triclinic Bi3Ni2ZnMn3O15 (space group P-1, #2) was studied in ML-r²SCAN+U, where its total magnetic moment per atom equals 0.33 μB per atom.